{"formula": "Sc(0001)/Al-terminated Ti3AlC2(0001) stack", "xc": "ML-r2SCAN+rVV10", "remark": "this method failed a lab check", "ideal work of separation (W_sep) [J m⁻²]": 3.03}
{"formula": "monoclinic KAcSnS4", "sg": "P21/m", "xc": "ML-HSE06 hybrid DFT", "high-frequency dielectric constant ε∞": 4.37}
{"formula": "ZrNbSb", "sg": "I4/mmm", "xc": "ML-r2SCAN meta-GGA", "ΔEf [eV atom⁻¹]": -0.62}
{"formula": "Al0.125Ga0.875P/GaAs0.25P0.75 heterostructure on a (001) AlP substrate", "xc": "ML-HSE06+SOC", "remark": "this method failed a lab check", "valence-band edge of the first layer above that of the second layer [eV]": -0.25}
{"formula": "trigonal RbLiZrBr6", "sg": "P-31c", "xc": "ML-r2SCAN+rVV10", "electron band mass [mₑ]": 10.5}
{"formula": "FeGe4Ru2", "sg": "I41/a", "xc": "ML-DFT (PBEsol)", "bulk modulus B [GPa]": 167}
{"formula": "C8H20Ga2O2", "sg": "P-1", "xc": "ML-r2SCAN+rVV10", "estimated band gap Eg [eV]": 4.94}
{"formula": "triclinic C14H8Ag2N8", "sg": "P-1", "xc": "ML-r2SCAN+rVV10", "mh* [mₑ]": 4.9}
{"formula": "In0.3125Ga0.6875As/In0.5625Ga0.4375As0.6875Sb0.3125 heterostructure on a (110) GaSb substrate", "xc": "ML-HSE06+SOC", "remark": "this method failed a lab check", "valence-band edge of the first layer above that of the second layer [eV]": -0.09}
{"formula": "trigonal Te(10-10) deposited on rhombohedral MoS2(0001)", "xc": "ML-r2SCAN+rVV10 with HSE06 band edges", "valence-band edge of the film above that of the substrate [eV]": 0.86}
{"formula": "a-Ge–Si–Se (41 at.% Ge, 35 at.% Si and 24 at.% Se)", "xc": "ML-r2SCAN meta-GGA", "remark": "a learned potential made the glass", "static dielectric constant": 16.0}
{"formula": "P63/mmc Mg(0001) on R-3c Ga2O3(01-12)", "xc": "ML-r2SCAN+rVV10 with HSE06 band edges", "remark": "this method failed a lab check", "electron Schottky barrier [eV]": 0.37}